Estimated by a model fitted to DFT

Na substituting for Hf adjacent to the O vacancy in HfO2 (Pca21) was studied in estimated HSE06 (remark: shallow levels aren't counted), where its -3/-5 ionization level above the VBM equals 5.77 eV.